Estimated by a model fitted to DFT

{"formula": "tungsten selenide WSe2", "sg": "#194", "case": "H diffusing interstitially, bulk 2H, 1- charge state", "xc": "ML-estimated HSE06 hybrid DFT", "migration barrier [eV]": 0.99}
{"formula": "C", "sg": "#227", "case": "B diffusing interstitially, diamond-cubic, 3+ charge state", "xc": "ML-predicted r2SCAN meta-GGA", "migration barrier [eV]": 1.26}
{"formula": "calcium fluoride CaF2", "sg": "#225", "case": "migration of the Sc_Ca–Vac_Ca pair, fluorite-type, 1- charge state", "xc": "ML-predicted HSE06 hybrid DFT", "migration barrier [eV]": 2.43}
{"formula": "gallium arsenide GaAs", "sg": "#216", "case": "migration of the F_As–Vac_As pair, zinc-blende, 1- charge state", "xc": "estimated HSE06 hybrid DFT", "migration barrier [eV]": 2.7}
{"formula": "aluminum arsenide AlAs", "sg": "#216", "case": "Ge diffusing interstitially, zinc-blende, neutral charge state", "xc": "estimated r2SCAN meta-GGA", "migration barrier [eV]": 0.97}
{"formula": "La2O3", "sg": "P-3m1", "case": "Ba migration by the vacancy mechanism, hexagonal, on La's site, paired with a vacancy of La, charge -4", "xc": "estimated r2SCAN meta-GGA", "migration barrier [eV]": 2.02}
{"formula": "ordered Hf0.5Zr0.5O2", "sg": "#7", "case": "Ar diffusing interstitially, ordered ferroelectric, neutral charge state", "xc": "ML-r2SCAN meta-GGA", "migration barrier [eV]": 1.52}
{"formula": "Ag", "sg": "#225", "case": "migration of the Ga_Ag–Vac_Ag pair, fcc", "xc": "ML-r2SCAN meta-GGA", "migration barrier [eV]": 0.55}
{"formula": "Si3N4", "sg": "#176", "case": "Ga diffusing interstitially, β-phase, 1- charge state", "xc": "ML-predicted HSE06 hybrid DFT", "migration barrier [eV]": 0.21}
{"formula": "nickel silicide NiSi", "sg": "#62", "case": "F diffusing interstitially, orthorhombic", "xc": "surrogate r2SCAN meta-GGA", "migration barrier [eV]": 0.55}
{"formula": "zirconium oxide ZrO2", "sg": "#137", "case": "Pd diffusing interstitially, tetragonal, neutral charge state", "xc": "ML-estimated r2SCAN meta-GGA", "migration barrier [eV]": 1.29}
{"formula": "YOF", "sg": "#166", "case": "Fe diffusing interstitially, rhombohedral, 2+ charge state", "xc": "surrogate r2SCAN meta-GGA", "migration barrier [eV]": 1.57}
{"formula": "zinc oxide ZnO", "sg": "#186", "case": "Ru diffusing interstitially, wurtzite, 1+ charge state", "xc": "estimated r2SCAN meta-GGA", "migration barrier [eV]": 0.82}
{"formula": "GaN", "sg": "P63mc", "case": "H migration by the interstitial mechanism, wurtzite, charge -1", "xc": "ML-estimated HSE06 hybrid DFT", "migration barrier [eV]": 1.68}
{"formula": "tin oxide SnO", "sg": "#129", "case": "Bi diffusing interstitially, tetragonal, 1- charge state", "xc": "estimated r2SCAN meta-GGA", "migration barrier [eV]": 0.83}
{"formula": "ZnSe", "sg": "F-43m", "case": "Sb migration by the interstitial mechanism, zinc-blende, charge +2", "xc": "ML-predicted r2SCAN meta-GGA", "migration barrier [eV]": 0.82}
{"formula": "GeO2", "sg": "P42/mnm", "case": "S migration by the interstitial mechanism, rutile, charge -2", "xc": "ML-predicted r2SCAN meta-GGA", "migration barrier [eV]": 0.74}
{"formula": "ZrSiO4", "sg": "#141", "case": "migration of the S_O–Vac_O pair, zircon-type, neutral charge state", "xc": "ML-predicted HSE06 hybrid DFT", "migration barrier [eV]": 4.17}
{"formula": "indium phosphide InP", "sg": "#216", "case": "migration of the Lu_In–Vac_In pair, zinc-blende, 3- charge state", "xc": "surrogate r2SCAN meta-GGA", "migration barrier [eV]": 1.73}
{"formula": "indium gallium zinc oxide InGaZnO4", "sg": "#10", "case": "Y diffusing interstitially, ordered crystalline, 3+ charge state", "xc": "ML-r2SCAN meta-GGA", "migration barrier [eV]": 1.54}
{"formula": "scandium oxide Sc2O3", "sg": "#206", "case": "Zr diffusing interstitially, bixbyite, 2+ charge state", "xc": "surrogate r2SCAN meta-GGA", "migration barrier [eV]": 2.19}
{"formula": "titanium silicide TiSi2", "sg": "#70", "case": "migration of the W_Si–Vac_Si pair, C54", "xc": "estimated r2SCAN meta-GGA", "migration barrier [eV]": 1.73}
{"formula": "ordered Si0.5Ge0.5", "sg": "#216", "case": "Cd diffusing interstitially, ordered zinc-blende, neutral charge state", "xc": "ML-r2SCAN meta-GGA", "migration barrier [eV]": 1.07}
{"formula": "nickel silicide NiSi2", "sg": "#225", "case": "migration of the Na_Si–Vac_Si pair, fluorite-type", "xc": "ML-estimated r2SCAN meta-GGA", "migration barrier [eV]": 2.1}
{"formula": "CdTe", "sg": "F-43m", "case": "Ca migration by the vacancy mechanism, zinc-blende, on Cd's site, paired with a vacancy of Cd, charge -2", "xc": "surrogate HSE06 hybrid DFT", "migration barrier [eV]": 1.32}
{"formula": "strontium titanium oxide SrTiO3", "sg": "#140", "case": "F diffusing interstitially, tetragonal, 1- charge state", "xc": "ML-r2SCAN meta-GGA", "migration barrier [eV]": 1.01}
{"formula": "molybdenum sulfide MoS2", "sg": "#194", "case": "Ru diffusing interstitially, bulk 2H, 1+ charge state", "xc": "surrogate r2SCAN meta-GGA", "migration barrier [eV]": 1.13}
{"formula": "aluminum oxide Al2O3", "sg": "#12", "case": "I diffusing interstitially, θ-phase, 1+ charge state", "xc": "estimated r2SCAN meta-GGA", "migration barrier [eV]": 0.36}
{"formula": "HfO2", "sg": "Pca21", "case": "Si migration by the interstitial mechanism, polar orthorhombic, charge -2", "xc": "ML-estimated r2SCAN meta-GGA", "migration barrier [eV]": 1}
{"formula": "beryllium oxide BeO", "sg": "#186", "case": "migration of the N_O–Vac_O pair, wurtzite, 3+ charge state", "xc": "estimated r2SCAN meta-GGA", "migration barrier [eV]": 2.39}
{"formula": "SiC", "sg": "F-43m", "case": "Cr migration by the interstitial mechanism, 3C, charge +3", "xc": "estimated HSE06 hybrid DFT", "migration barrier [eV]": 3.21}
{"formula": "zinc telluride ZnTe", "sg": "#216", "case": "migration of the As_Zn–Vac_Zn pair, zinc-blende, 1- charge state", "xc": "surrogate HSE06 hybrid DFT", "migration barrier [eV]": 1.77}